Estimates, from a fitted model

Columns: ML-estimated band gap [eV]; ML-estimated total thermal conductivity [W m⁻¹ K⁻¹]
CdBi2Te4 is 0.30 0.87
NaSmP3.96Cl0.04O12 (P2_1/c) is 7.43 1.93
CsPbI1.86Br1.14 is 2.05 0.249
MoBi2ZnO7 is 2.90 1.12
AgZn2B3S7 is 3.16 2.27
Bi1.61Cr0.39Se3 is 0.28 0.68
Pr0.95Nd0.05Er3S6 is 2.27 1.41
CuAl0.89Ga0.11Te2 is 1.93 4.05